# Machine-learning estimates (not simulated directly)

Q: What does ML-RPBE give for cubic Ru<sub>9</sub>Zn<sub>7</sub>Sb<sub>8</sub>(311) (Fm-3m, No. 225)?
A: The RPBE-calculated hydrogen adsorption energy ΔE_H* is -0.64 eV.

Q: What does ML-BEEF-vdW, on RPBE's structures give for rhombohedral Au<sub>5</sub>Sn<sub>4</sub>Sb(10-17) (R-3m, No. 166)?
A: The E<sub>ads</sub> of OH (BEEF-vdW) is 0.01 eV.

Task: estimate the ML-RPBE result for the (140) surface of SrLaNi2 (Amm2).
Answer: RPBE-calculated oxygen adsorption energy ΔE_O* -2.03 eV

Task: estimate the ML-RPBE result for the (110) surface of MgZrIr4Zn2 (P4/mmm).
Answer: *CO adsorption energy ΔE from RPBE -2.27 eV

Task: estimate the ML model of the study of adsorption in HSE06+D4 (starting from r2SCAN's structures) result for tetragonal YV(001) (P4/nmm, No. 129).
Answer: O* adsorption energy ΔE<sub>ads</sub> (hybrid DFT, HSE06+D4) -3.18 eV

Q: What does ML-DFT-r2SCAN give for orthorhombic Ca<sub>21</sub>La<sub>24</sub>Zr<sub>3</sub>Ni<sub>32</sub>(010) (Amm2, No. 38)?
A: The ΔE<sub>ads</sub>(CO) at the r²SCAN level is -2.30 eV.

Task: estimate the ML model of the study of adsorption in HSE06 (starting from r2SCAN's structures) result for cubic PdSbO(100) (P2<sub>1</sub>3, No. 198).
Answer: energy of sulfur adsorption with the Heyd–Scuseria–Ernzerhof (HSE06) functional 0.31 eV

Q: What does ML-DFT-r2SCAN give for monoclinic TaNb<sub>5</sub>Te<sub>12</sub>(100) (C2/m, No. 12)?
A: The r²SCAN ΔE<sub>ads</sub>(H) is 0.21 eV.